ML estimates

R-3m NaHF2(11-20) on P63/mmc MoTe2(0001) by ML-r2SCAN+rVV10 with HSE06 band edges => valence-band offset (NaHF2 minus MoTe2) -4.78 eV
tetragonal ZrO2(100) on tetragonal PtS(112) by ML-r2SCAN+rVV10 with HSE06 band edges => valence-band offset (ZrO2 minus PtS) -2.81 eV